Learned estimates of DFT results for possibly hypothetical materials (not calculations).

With ML-r2SCAN + spin-orbit coupling, we obtain for C8H10N4O5 (P-1) a magnitude of the conduction-band spin splitting of 0.0 meV.